| crystal | space group | theory | bulk modulus [GPa] |
|---|---|---|---|
| trigonal Li<sub>2</sub>Mg<sub>2</sub>Mo<sub>2</sub>O<sub>9</sub> | P3c1, #158 | ML-r2SCAN meta-GGA | 87 |
| tetragonal RbAgF<sub>2</sub> | P4/mmm, #123 | ML-r2SCAN meta-GGA | 51 |
| tetragonal InSi<sub>3</sub>Sb<sub>8</sub>Rh<sub>4</sub> | P-42m, #111 | ML-r2SCAN meta-GGA | 102 |
| MoGa5 | I4/mcm | ML-r2SCAN meta-GGA | 100 |